Estimates for ideal, clean interfaces

Task: estimate the ML-predicted r2SCAN+rVV10 result for Pnma Ir2Si(001) on P21212 Pd7Se4(110).
Answer: interface separation energy 2.93 J/m²

Q: What does ML-predicted r2SCAN+rVV10 give for P6/mmm La10Si8O3(10-10) on Fm-3m Ir(100)?
A: The interface separation energy is 4.29 J/m².

Task: estimate the ML-predicted r2SCAN+rVV10 result for trigonal Sc2C(0001) with a hexagonal Tm(0001) overlayer.
Answer: interface separation energy 2.44 J/m²

Task: estimate the ML-predicted r2SCAN+rVV10 result for P6222 NbSi2(0001) on Fm-3m Al(100).
Answer: interface separation energy 2.72 J/m²

Q: What does ML-predicted r2SCAN+rVV10 give for β-Ta2N(11-2-1) with a tetragonal ZrS(001) overlayer?
A: The interface separation energy is 1.76 J/m².

Task: estimate the ML-predicted r2SCAN+rVV10 result for hexagonal Ta4AlC3(0001) with a cubic ZrRu(100) overlayer.
Answer: interface separation energy 5.29 J/m²

Task: estimate the ML-predicted r2SCAN+rVV10 result for cubic V3Sb(111) with a rhombohedral Y2C(0001) overlayer.
Answer: interface separation energy 2.42 J/m²

Q: What does ML-predicted r2SCAN+rVV10 give for the fluorite-structured CoSi2(111)/Ga(010) interface (remark: this method has passed no lab check, and failed one on pairs that react)?
A: The work of interfacial separation per unit area is 2.57 J/m².